# Surrogate-model predictions for known or invented materials (not first-principles results)

ML-r2SCAN+rVV10 run on Sn(101)–monolayer BiOI interface finished: unrelaxed work of separation = 0.27 J/m²
ML-r2SCAN+rVV10 run on NiSi2(110)–monolayer MoTe2 interface finished: unrelaxed work of separation = 0.40 J/m²
ML-r2SCAN+rVV10 run on TiSe2–monolayer MoSi2N4 interface finished: unrelaxed work of separation = 0.29 J/m²
ML-r2SCAN+rVV10 run on monolayer PtSe2 on In(001) finished: unrelaxed work of separation = 0.51 J/m²
ML-r2SCAN+rVV10 run on Pt3Sn(111)–monolayer TiS3 interface finished: unrelaxed work of separation = 1.13 J/m²
ML-r2SCAN+rVV10 run on Mo(111)–monolayer SnSe interface finished: unrelaxed work of separation = 3.84 J/m²
ML-r2SCAN+rVV10 run on AuIn2(111)–monolayer PdS2 interface finished: unrelaxed work of separation = 0.52 J/m²
ML-r2SCAN+rVV10 run on NiSi2(111)–monolayer h-BN interface finished: unrelaxed work of separation = 0.28 J/m²
ML-r2SCAN+rVV10 run on Pd(100)–monolayer GeS interface finished: unrelaxed work of separation = 2.96 J/m²
ML-r2SCAN+rVV10 run on Ni(100)–monolayer HfSe2 interface finished: unrelaxed work of separation = 1.34 J/m²
ML-r2SCAN+rVV10 run on Ru(0001)–monolayer Bi2Se3 interface finished: unrelaxed work of separation = 2.11 J/m²
ML-r2SCAN+rVV10 run on Cu(110)–monolayer phosphorene interface finished: unrelaxed work of separation = 1.67 J/m²
ML-r2SCAN+rVV10 run on CuZn(110)–monolayer ZrNCl interface finished: unrelaxed work of separation = 0.28 J/m²
ML-r2SCAN+rVV10 run on Ag(111)–monolayer WSi2N4 interface finished: unrelaxed work of separation = 0.45 J/m²
ML-r2SCAN+rVV10 run on Cd(0001)–monolayer MoSSe (Se side down) interface finished: unrelaxed work of separation = 0.46 J/m²
ML-r2SCAN+rVV10 run on TaS2–monolayer PtTe2 interface finished: unrelaxed work of separation = 0.36 J/m²
ML-r2SCAN+rVV10 run on VTe2–monolayer PtSe2 interface finished: unrelaxed work of separation = 0.29 J/m²
ML-r2SCAN+rVV10 run on Pb(111)–monolayer GaS interface finished: unrelaxed work of separation = 0.30 J/m²
ML-r2SCAN+rVV10 run on Bi(01-12)–monolayer BiOBr interface finished: unrelaxed work of separation = 0.25 J/m²
ML-r2SCAN+rVV10 run on Ti2CCl2–monolayer TiS3 interface finished: unrelaxed work of separation = 0.28 J/m²
ML-r2SCAN+rVV10 run on VN(100)–monolayer α-In2Se3 (tetrahedral In down) interface finished: unrelaxed work of separation = 0.42 J/m²
ML-r2SCAN+rVV10 run on Ta2Se–monolayer PbI2 interface finished: unrelaxed work of separation = 0.22 J/m²
ML-r2SCAN+rVV10 run on Pt(111)–monolayer antimonene interface finished: unrelaxed work of separation = 2.00 J/m²
ML-r2SCAN+rVV10 run on Tl(0001)–monolayer MoSSe (S side down) interface finished: unrelaxed work of separation = 0.53 J/m²
ML-r2SCAN+rVV10 run on Cu(100)–monolayer SnS2 interface finished: unrelaxed work of separation = 3.89 J/m²
ML-r2SCAN+rVV10 run on NiSi2(111)–monolayer ZrS3 interface finished: unrelaxed work of separation = 0.37 J/m²
ML-r2SCAN+rVV10 run on Ir(111)–monolayer PbI2 interface finished: unrelaxed work of separation = 0.45 J/m²
ML-r2SCAN+rVV10 run on Mo(100)–monolayer MoS2 interface finished: unrelaxed work of separation = 2.69 J/m²
ML-r2SCAN+rVV10 run on CuZn(110)–monolayer SnO interface finished: unrelaxed work of separation = 0.91 J/m²
ML-r2SCAN+rVV10 run on Bi(0001)–monolayer MoTe2 interface finished: unrelaxed work of separation = 0.30 J/m²
ML-r2SCAN+rVV10 run on Cu(100)–monolayer GeSe interface finished: unrelaxed work of separation = 1.34 J/m²